Approximate values from a learned model for known or invented materials:

NiSb on Ge(111); ML-r²SCAN; interfacial energy γ 0.63 J/m^2
Hf2Au–InGaAs2(001) interface; ML-r²SCAN; interfacial energy γ 0.15 J/m^2